Machine-learning estimates (not calculations)

intermetallic Mg3AuGa5 (10-10) surface [P-62m, #189] by ML-DFT (r2SCAN) => electron work function 4.0 eV
Tb3Ce12Si9Te4Rh3 (100) surface [Cmm2, #35] by ML-DFT (r2SCAN) => electron work function 3.3 eV